# Values estimated by a neural network for known or invented materials

Ba1 H1 P1 Zn1 (P4/nmm, tetragonal), Ba vacancy, in the growth that favours it most; ML-r2SCAN with HSE06 band edges (remark: further charges may be stable); ΔHf (EF = E_VBM + Eg/2) 2.77 eV
Cu1 Ge1 La3 S7 (P6₃, hexagonal), P-on-Ge substitution, in the growth that favours it most; ML-r2SCAN with HSE06 band edges (remark: further charges may be stable); ΔHf (EF = E_VBM + Eg/2) 0.02 eV
Cu3 Te4 V1 (P-43m, cubic), Mo-on-vanadium substitution, in the growth that favours it most; ML-r2SCAN+rVV10 with HSE06 band edges (remark: further charges may be stable); ΔHf (EF = E_VBM + Eg/2) 0.27 eV
Mg6 S5 Se1 (C2/m, monoclinic), Cl-on-Se substitution, in the growth that favours it most; ML-r2SCAN with HSE06 band edges (remark: further charges may be stable); ΔHf (EF = E_VBM + Eg/2) -0.66 eV
O2 Zr1 (Pca2₁, orthorhombic), Co-on-Zr substitution, in the growth that favours it most; ML-r2SCAN with HSE06 band edges (remark: further charges may be stable); ΔHf (EF = E_VBM + Eg/2) 0.98 eV
Mo1 O1 Se1 (P-3m1, trigonal), Re-on-Mo substitution, in the growth that favours it most; ML-r2SCAN+rVV10 with HSE06 band edges (remark: further charges may be stable); ΔHf (EF = E_VBM + Eg/2) 0.63 eV
As2 Mg1 Sr2 (Cmc2₁, orthorhombic), interstitial H atom, in the growth that favours it most; ML-r2SCAN+rVV10 with HSE06 band edges (remark: further charges may be stable); ΔHf (EF = E_VBM + Eg/2) 1.31 eV
Cs2Zn3SiP4 (C222), interstitial H; an ML model of the study of a defect (r2SCAN+rVV10, against HSE06's band edges) (remark: further charges may be stable); defect formation energy for a midgap Fermi level, minimized over the allowed atomic chemical potentials 1.24 eV
Ba1 Be1 O2 (Cmce, orthorhombic), interstitial P atom; an ML model of the study of a defect (r2SCAN, against HSE06's band edges) (remark: further charges may be stable); defect formation energy for a midgap Fermi level, minimized over the allowed atomic chemical potentials 4.46 eV
Pb5ZrSi4O15 (Cmm2), Si vacancy, in the growth that favours it most; ML-r2SCAN with HSE06 band edges (remark: further charges may be stable); ΔHf (EF = E_VBM + Eg/2) 2.88 eV
C2 Mg1 O6 Sr1 (R-3c, rhombohedral), Tl-on-Sr substitution, in the growth that favours it most; ML-r2SCAN with HSE06 band edges (remark: further charges may be stable); ΔHf (EF = E_VBM + Eg/2) 0.39 eV
MgZn4Te5 (P3m1), Te vacancy, in the growth that favours it most; ML-r2SCAN with HSE06 band edges (remark: further charges may be stable); ΔHf (EF = E_VBM + Eg/2) 2.23 eV
enstatite (MgSiO₃), P-on-Si substitution, in the growth that favours it most; ML-r2SCAN with HSE06 band edges (remark: further charges may be stable); ΔHf (EF = E_VBM + Eg/2) 0.38 eV
Al1 As4 Ga3 (Pm, monoclinic), Mg-on-Al substitution; an ML model of the study of a defect (r2SCAN, against HSE06's band edges, with one trapped carrier's self-interaction removed) (remark: further charges may be stable); defect formation energy for a midgap Fermi level, minimized over the allowed atomic chemical potentials 0.21 eV
Sb2(SO4)3 (P21/c), F on O's site, in the growth that favours it most; ML-r2SCAN with HSE06 band edges (remark: further charges may be stable); ΔHf (EF = E_VBM + Eg/2) 0.70 eV
Cr3 Cs2 Se4 (Cm, monoclinic), P-on-Cr substitution, in the growth that favours it most; ML-r2SCAN with HSE06 band edges (remark: further charges may be stable); ΔHf (EF = E_VBM + Eg/2) 1.59 eV